Predictions of a model fitted to DFT for real and hypothetical materials

Calculations on monoclinic MnZrO4 (space group No. 13) with ML-r2SCAN yield a polaron-renormalized electron effective mass of 3.39 m0.
With ML-r²SCAN+rVV10 and r²SCAN, we obtain for trigonal WSiSe2S2 (space group No. 164) a polaron-renormalized electron effective mass of 0.50 m0.
With ML-r2SCAN, we obtain for Zn4Ga2O7 (space group P63/mmc) a polaron-renormalized electron effective mass of 0.311 m0.
With ML-r2SCAN, we obtain for monoclinic Ba2NdAlO5 (space group No. 4) a polaron-renormalized electron effective mass of 1.12 m0.
With ML-r2SCAN, we obtain for cubic CuSc2S4 (space group No. 227) a polaron-renormalized electron effective mass of 0.57 m0.
Calculations on Zn8Te7S (space group F-43m) with ML-r2SCAN yield a polaron-renormalized electron effective mass of 0.127 m0.
Calculations on monoclinic MgGa4O7 (space group No. 15) with ML-r2SCAN yield a polaron-renormalized electron effective mass of 0.48 m0.
Calculations on GeSi7O16 (space group P3121) with ML-r2SCAN yield a polaron-renormalized electron effective mass of 0.78 m0.
With ML-r2SCAN, we obtain for hexagonal Li2BaGeO4 (space group No. 185) a polaron-renormalized electron effective mass of 0.86 m0.
Calculations on rhombohedral CsTlO2 (space group No. 166) with ML-r2SCAN yield a polaron-renormalized electron effective mass of 0.368 m0.
Calculations on monoclinic InGa7Se20 (space group No. 8) with ML-r2SCAN yield a polaron-renormalized electron effective mass of 0.83 m0.
With ML-r2SCAN, we obtain for tetragonal AlAgMgF6 (space group No. 102) a polaron-renormalized electron effective mass of 1.38 m0.
With ML-r2SCAN, we obtain for Mg2InPN4 (space group Pmn21) a polaron-renormalized electron effective mass of 0.336 m0.
With ML-r2SCAN, we obtain for HfTi2N4 (space group P4122) a polaron-renormalized electron effective mass of 0.51 m0.
Calculations on triclinic CaNdO2F (space group No. 2) with ML-r²SCAN+rVV10 and r²SCAN yield a polaron-renormalized electron effective mass of 1.20 m0.
Calculations on rhombohedral PdBr2 (space group No. 148) with ML-r²SCAN+rVV10 and r²SCAN yield a polaron-renormalized electron effective mass of 1.59 m0.
Calculations on orthorhombic SrMg2WN4 (space group No. 61) with ML-r2SCAN yield a polaron-renormalized electron effective mass of 2.70 m0.
With ML-r2SCAN, we obtain for monoclinic Zn2Ga2O5 (space group No. 12) a polaron-renormalized electron effective mass of 0.314 m0.
Calculations on trigonal Ca3Be2Cu2As4 (space group No. 164) with ML-r2SCAN yield a polaron-renormalized electron effective mass of 0.60 m0.
With ML-r2SCAN, we obtain for monoclinic NaAs2Au3S5 (space group No. 7) a polaron-renormalized electron effective mass of 0.53 m0.
With ML-r2SCAN, we obtain for triclinic Bi5Y11O24 (space group No. 1) a polaron-renormalized electron effective mass of 3.46 m0.
Calculations on LaSnF7 (space group P21/c) with ML-r2SCAN yield a polaron-renormalized electron effective mass of 3.32 m0.
Calculations on tetragonal LuYV2O8 (space group No. 119) with ML-r2SCAN yield a polaron-renormalized electron effective mass of 1.91 m0.
Calculations on orthorhombic CaMgH4 (space group No. 36) with ML-r2SCAN yield a polaron-renormalized electron effective mass of 1.41 m0.
Calculations on trigonal WMoO2S2 (space group No. 164) with ML-r²SCAN+rVV10 and r²SCAN yield a polaron-renormalized electron effective mass of 0.89 m0.
With ML-r2SCAN, we obtain for trigonal SrPbZn2O2S2 (space group No. 156) a polaron-renormalized electron effective mass of 0.60 m0.
With ML-r2SCAN, we obtain for tetragonal TaPO5 (space group No. 85) a polaron-renormalized electron effective mass of 3.23 m0.
Calculations on tetragonal Ti2Pd2InSb (space group No. 122) with ML-r2SCAN yield a polaron-renormalized electron effective mass of 0.98 m0.
Calculations on triclinic BaGe7P10 (space group No. 1) with ML-r2SCAN yield a polaron-renormalized electron effective mass of 0.42 m0.
Calculations on rhombohedral CuThN2 (space group No. 166) with ML-r2SCAN yield a polaron-renormalized electron effective mass of 1.12 m0.
With ML-r2SCAN, we obtain for tetragonal Na3Y(BO3)2 (space group No. 139) a polaron-renormalized electron effective mass of 1.12 m0.
Calculations on Pu3CdAu2S3O22 (space group P2221) with ML-r2SCAN yield a polaron-renormalized electron effective mass of 9.2 m0.